Properties predicted by machine learning for possibly hypothetical materials:

ML-r²SCAN+rVV10 with HSE06 band edges run on I-42d CuInSe2(110) on P3121 Te(10-10) finished: valence band offset of the film with respect to the substrate = -0.4 eV
ML-r²SCAN+U run on Cu2InO7Sr4 [No. 5], at T = 300 K finished: κ_lat without phonon-isotope scattering = 4 W/m-K
ML-r²SCAN+rVV10 run on Cu3Au (111)/NaCl (001) interface (remark: this method failed a lab check) finished: ideal work of separation (W_sep) = 0.4 J/m2
ML-r²SCAN+rVV10 run on amorphous Ni77Hf18Si5 oxide (remark: a learned potential made the glass) finished: E-modulus = 113 GPa
ML-r²SCAN with HSE06 band edges run on As4BeGe2Zn [No. 82], zirconium-on-beryllium substitution, under the most favorable growth conditions for the defect (remark: further charges may be stable) finished: formation energy with the Fermi level at midgap = 2.8 eV
ML-r²SCAN+rVV10 run on amorphous (In2O3)0.633(Ga2O3)0.128(SnO2)0.165(Al2O3)0.073 (remark: a learned potential made the glass) finished: density = 6.4 g/cm^3
ML-r²SCAN+D3 run on amorphous Ge22Si11As20Se3S44 (at.%) (remark: a learned potential made the glass) finished: ΔE_form = -0.2 eV per atom
ML-HSE06 with spin–orbit coupling run on Zn0.625Cd0.375S0.625Se0.3125Te0.0625/AlAs heterostructure on a (110) GaAs substrate (remark: this method failed a lab check) finished: valence band offset of the first layer with respect to the second layer = -0.6 eV
ML-r2SCAN run on F21Hf3LuMg3 [No. 15] finished: electronic dielectric constant = 2.2
ML-r2SCAN run on ZrZn–GaN (10-10) interface finished: γ_int = -0.2 J/m2
ML-r²SCAN with HSE06 band edges run on Ir6K4Na3P18Rb [No. 57], interstitial potassium, under the most favorable growth conditions for the defect (remark: further charges may be stable) finished: formation energy with the Fermi level at midgap = 2.2 eV
an ML model of a learned potential run on amorphous Ge46Si9Se45 (at.%) finished: density = 4.4 g/cm^3
ML-r²SCAN+rVV10 with HSE06 band edges run on Au (001)/BeO (10−10) interface finished: Schottky barrier height for electrons = 5.8 eV
an ML model of a dielectric-dependent hybrid with spin–orbit coupling run on β-AlxIn1−xGaO3 (x = 0.5)/β-AlGaO3 heterostructure on a (010) β-Ga2O3 substrate (remark: this method failed a lab check) finished: valence band offset of the first layer with respect to the second layer = 0.2 eV
ML-HSE06 with spin–orbit coupling run on In0.4375Al0.1875Ga0.375P/AlAs1−xSbx (x = 0.3125) heterostructure on a (001) InP substrate (remark: this method failed a lab check) finished: valence band offset of the first layer with respect to the second layer = -0.2 eV
ML-r2SCAN run on La18Al15Zn2Sn [Cmmm] finished: Drude plasma energy ħΩ_p = 2.1 eV